Machine-learning estimates for known or invented materials (not simulated directly):

Compound & Symmetry & Method & Result \\
\hline
orthorhombic Al$_{2}$SiSeS$_{4}$ & Imm2 & ML-DFT-r2SCAN & electron effective mass 0.48 mₑ \\
monoclinic Ba$_{2}$SrSeO$_{6}$ & C2/c & ML-HSE06, on the structure from r²SCANh & high-frequency dielectric constant (HSE06) 3.55 \\